monoclinic CrIKO6 in P21/c, No. 14; ML-DFT (r2SCAN); mean electron effective mass: 11 m_e
amorphous Si64S17Mo19; ML-r²SCAN+rVV10 (remark: a learned potential made the glass); formation energy: 0.0 eV/atom
monoclinic Ni3RuSb3 in P21, No. 4, (100) face; ML-r²SCAN+rVV10; work function: 4.7 eV
orthorhombic F6GaNaSr in P212121, No. 19, F self-interstitial; ML-hybrid DFT (HSE06) (remark: further charges may be stable); transition level above valence band (0/-1): 2.7 eV
amorphous Ge13Ag3Se67S17; ML-r²SCAN+rVV10 (remark: a learned potential made the glass); Young's modulus: 14 GPa
amorphous 26.6Al2O3-51.9SiO2-21.5TeO2 (mol%); ML-r²SCAN+rVV10 (remark: a learned potential made the glass); formation energy: -2.7 eV/atom
VH2/InGaP2(001); ML-DFT (r2SCAN); interface energy: 0.8 J/m²
amorphous SiO2/HfO2 with an oxide layer of 50% Tm and 50% Yb, at 3.6×10¹⁴ cations/cm²; ML-DFT (r2SCAN) (remark: a learned potential made the glass; this method failed a lab check; the HfO2 is largely crystalline); threshold shift: -0.27 V
a-Si$_{0.96}$B$_{0.04}$O$_x$N$_y$ (N/(N+O) = 0.67); ML-r²SCAN+rVV10 (remark: a learned potential made the glass); formation energy: -1.6 eV/atom
AuGa2/Ge(110); ML-DFT (r2SCAN); interface energy: 0.7 J/m²
tetragonal ordered Hf0.5Ti0.5AgTe0.5S0.5 in P4/nmm, No. 129, (001) face; ML-r²SCAN+rVV10; work function: 4.2 eV
trigonal MoO2Sn in P3m1, No. 156, (0001) face; ML-r²SCAN+rVV10; surface energy: 0.5 J/m2
Cu2HgSiTe4 in I-42m, Cr on Cu's site; ML-hybrid DFT (HSE06) (remark: further charges may be stable); transition level above valence band (+1/0): 0.4 eV
Fm-3m HfC(100) on P-6m2 WC(10-10); ML-r²SCAN+rVV10 (remark: this method failed a lab check); work of separation: 2.7 J/m²
tetragonal FeO6TaV in P42nm, No. 102; ML-r²SCAN+U and HSE06; static dielectric constant: 80
In in I4/mmm, dilute Fe solute; ML-DFT (r2SCAN); heat of solution from its element: 1.4 eV